Calculated results with some random noise added

AlN, Li-S pair (Li_Al–S_N)
functional: approximate hybrid DFT (HSE06)
pair binding energy (isolated defects minus complex) for (Li_Al-S_N)⁰ formed from Li_Al⁻¹ + S_N⁺¹: 1.53 eV